Compound  Symmetry  System  Functional  Remark  Result
Pm-3m YPt3(100) on P21/c As2Se3(010)  -  -  ML-r2SCAN+rVV10 with HSE06 band edges  this method failed a lab check  electron barrier 1.24 eV
orthorhombic BaCaMgAsP  Cmc2₁, orthorhombic  T = 300 K  ML-r2SCAN+rVV10  -  isotopically pure lattice thermal conductivity 2.89 W/(m K)
Ge19Sb4Br4  P-43n  -  ML-r2SCAN0  without LO-TO splitting  highest zone-center phonon 294 cm⁻¹
monoclinic SrSb₂O₆  C2, monoclinic  -  ML-HSE06  without LO-TO splitting  highest zone-center phonon 728 cm⁻¹
orthorhombic Ba₃MnPu₂O₉  Ama2, orthorhombic  -  ML-r2SCAN+U  -  shear modulus 57 GPa
ZrO₂ with a Sn metal gate  -  -  ML-r2SCAN  a learned potential made the glass; this method failed a lab check  effective work function 4.21 eV
La6Y3Zn4Ga27Pd2  P3m1  neutral La vacancy, La-rich  ML-r2SCAN  -  formation energy 3.31 eV
Mg3SiO5  P21  (100) surface, from the bulk band edges  ML-r2SCAN  -  ionization energy 5.94 eV